Estimated by a model fitted to DFT

{"compound": "P6/mmm ZrB2(0001)/R-3m B6As(0001) interface", "method": "ML-r2SCAN+rVV10", "remark": "this method failed a lab check: work of separation", "ideal work of separation [J/m2]": 5.35}
{"compound": "P21/m Ta2Se3(10-1) on F-43m BeS(110)", "method": "ML-r2SCAN+rVV10", "remark": "this method failed a lab check: work of separation", "ideal work of separation [J/m2]": 0.29}
{"compound": "Li(110) bonded to VC(110) (rock salt type)", "method": "ML-r2SCAN+rVV10", "remark": "this method has passed no lab check, and failed one on pairs that react", "ideal work of separation [J/m2]": 2.92}
{"compound": "Zr(0001) bonded to ZrSi(111) (FeB type)", "method": "ML-r2SCAN+rVV10", "remark": "this method has passed no lab check, and failed one on pairs that react", "ideal work of separation [J/m2]": 3.4}